Compound & Symmetry & Case & Method & Remark & Transition level above valence band (+1/0) [eV] \\
\hline
TaVO5 & P21/c & Cl on O's site & ML-r2SCAN with HSE06 band edges & further charges may be stable & 3.00 \\
Nb3Sb2Te5 & I-43m & I on Te's site & ML-r2SCAN with HSE06 band edges & further charges may be stable & 1.25 \\
Cd3MgTe4 & I-42m & Cd on Te's site & ML-HSE06 hybrid DFT & further charges may be stable & 1.20 \\
Li$_{3}$Zn$_{2}$SbO$_{6}$ & C2/m, No. 12 & substitutional N impurity at the O site & ML-r2SCAN with HSE06 band edges & further charges may be stable & 1.11 \\
GaAlF$_{6}$ & R$\bar{3}$, No. 148 & substitutional Te impurity at the F site & ML-HSE06 hybrid DFT & further charges may be stable & 4.35 \\
scheelite-type GdVO$_{4}$ & - & Gd self-interstitial & ML-r2SCAN with HSE06 band edges & further charges may be stable & 3.35 \\
Ca$_{2}$P$_{2}$Se$_{6}$ & R$\bar{3}$, No. 148 & substitutional F impurity at the Se site & ML-HSE06 hybrid DFT & further charges may be stable & 0.97 \\
TiSnO$_{3}$ & P2$_{1}$/m, No. 11 & substitutional In impurity at the Sn site & ML-HSE06 hybrid DFT & further charges may be stable & 1.20 \\
BaHfN$_{2}$ & P4/nmm, No. 129 & substitutional Nb impurity at the Hf site & ML-DD-RSH-CAM & further charges may be stable & 2.27 \\
Cu$_{2}$HgSiTe$_{3}$Se & Cm, No. 8 & substitutional Nd impurity at the Hg site & ML-r2SCAN+rVV10 with HSE06 band edges & further charges may be stable; 4f levels left out & 0.72 \\
SrSi4O9 & C2 & Nb on Si's site & ML-r2SCAN with HSE06 band edges & further charges may be stable & 4.06 \\
Sr$_{4}$Sb$_{6}$O$_{19}$ & I23, No. 197 & Sr self-interstitial & ML-HSE06 hybrid DFT & further charges may be stable & 3.40 \\